ML-r²SCAN predicts that a dilute Ga solute in Ti (space group No. 194) has a solution energy relative to the elemental solute of -1.15 eV.
ML-HSE06 predicts that an Y substitutional on Sr (Y_Sr) in BiSr3N (space group No. 221) (remark: further charges may be stable) has a transition level ε(1+/0) measured from the VBM of 0.91 eV.
ML-r²SCAN gives Sn (space group No. 227) (remark: without LO-TO splitting) a highest Γ-point phonon frequency of 185 cm⁻¹.
ML-HSE06 predicts that C20H14Co (space group P-1) has a predicted Eg of 2.07 eV.
ML-r²SCAN gives amorphous Se92Zn8 oxide (remark: a learned potential made the glass) a static dielectric constant of 9.6.
ML-r²SCAN+rVV10 gives Ga2Na2Te2Se5 (space group No. 15) (300 K) a lattice thermal conductivity without isotope scattering of 0.80 W/(m·K).
ML-r²SCAN+U gives the CrBiGeO5 (0 0 1) surface (space group No. 19) an ionization energy of 5.33 eV.
ML-r²SCAN gives the SnHfO4 (10-10) surface (space group No. 193) (from the bulk band edges) an ionization energy of 7.33 eV.
ML-r²SCAN+U on a learned potential's paths gives Zn vacancy (V_Zn) diffusion in Ta2MnZn2O8 (space group No. 15) (ion charge: 2, path: the easiest) a barrier height for migration of 0.74 eV.
ML-r²SCAN predicts that amorphous Si–N–H (62 at.% Si, 27 at.% N and 11 at.% H, mass density 2.318 g cm⁻³) (remark: a learned potential made the glass) has a static dielectric constant of 12.0.
ML-r²SCAN+rVV10 with HSE06 band edges predicts that a Ca substitutional on Ba (Ca_Ba) in Ba2GeSb4S10 (space group No. 135) (in the growth environment that most promotes this defect) (remark: further charges may be stable) has a formation energy (EF = Eg/2) of 0.33 eV.
ML-HSE06 + spin-orbit coupling gives the junction between Ga0.6875In0.3125N and Ga0.3125Al0.6875N (substrate: AlN(0001)) (remark: this method failed a lab check) a conduction band offset of the second layer with respect to the first layer of 1.72 eV.
ML-HSE06 gives Ra2ScPaO6 (space group Fm-3m) a predicted Eg of 5.26 eV.
ML-r²SCAN predicts that a dilute Te solute in Rh (space group Fm-3m) has a solution energy relative to the elemental solute of 0.37 eV.
ML-r²SCAN+rVV10 predicts that amorphous Si0.5Zr0.39Y0.11O1.945 (remark: a learned potential made the glass) has a density (d) of 3.81 g/cc.
ML-r²SCAN+rVV10 with HSE06 band edges predicts that P63/mmc Ti2AlC(0001) on Cc Cu2SiS3(010) (remark: this method failed a lab check) has an electron Schottky barrier of 1.09 eV.
ML-r²SCAN predicts that Au and In on each other's sites in YAuIn (space group Pnma) (charge: 0) has a formation energy of a pair of neighbouring anti-site defects of 0.82 eV.
an ML model of a dielectric-dependent hybrid + spin-orbit coupling gives the junction between YLuO3 and SrTi0.25Sn0.75O3 (substrate: Ba0.5Pb0.5TiO3(001)) (remark: this method failed a lab check) a valence band offset of the first layer with respect to the second layer of 0.97 eV.
ML-r²SCAN+rVV10 predicts that 1L-MoSi2N4 contacted by HfN(100) has a Wad (unrelaxed) of 0.83 J/m2.
ML-r²SCAN+U predicts that a neutral Cu vacancy (Vac_Cu) in VCuRb2O4 (space group No. 11) (Cu-rich) has a formation enthalpy of 1.22 eV.
ML-r²SCAN, from the Fermi surface gives Rh6CoGa8Al19Th2 (space group No. 187) an average plasma frequency of 3.28 eV.
ML-r²SCAN with HSE06's shift predicts that amorphous Ga0.22Te0.4Se0.38 (remark: a learned potential made the glass; this method failed a lab check) has a predicted optical band gap (Tauc) of 0.79 eV.
ML-r²SCAN+rVV10 gives amorphous Al0.5As0.11Sb0.39 (remark: a learned potential made the glass) a density (d) of 4.88 g/cc.
ML-r²SCAN predicts that ZnTi4B6 (space group No. 187) has a formation energy per atom of -0.89 eV per atom.
ML-HSE06 gives NiCuGa (space group P-62m) a predicted Eg of 0.00 eV.
ML-r²SCAN+rVV10 gives Fm-3m CaF2(110) on Imma Ca3GeO(110) (remark: this method failed a lab check) an interfacial work of separation of 1.09 J/m2.
ML-r²SCAN+rVV10 gives a neutral Br vacancy (V_Br) in InBr3 (space group No. 14) (Br-rich) a formation enthalpy of 2.35 eV.
ML-r²SCAN predicts that Ti4Hf3GeO16 (space group No. 13) has an ε(0) of 31.1.
ML-r²SCAN+rVV10 with HSE06 band edges gives P-6m2 InSe(0001) on P-3m1 SrZn2P2(0001) a valence band offset of the film with respect to the substrate of -1.04 eV.
ML-r²SCAN+rVV10 with HSE06 band edges predicts that Cu3Au(111)/BaO(001) (rock salt structure) has an electron Schottky barrier of 1.80 eV.
an ML model of a dielectric-dependent hybrid + spin-orbit coupling gives Y0.5Bi0.5ScO3/CaSnO3 on SrTiO3(001) (remark: this method failed a lab check) a valence band offset of the first layer with respect to the second layer of 1.87 eV.
ML-HSE06 predicts that a Eu substitutional on Zn (Eu_Zn) in Bi6ZnO15P2 (space group No. 5) (remark: further charges may be stable) has a transition level ε(1+/0) measured from the VBM of 2.69 eV.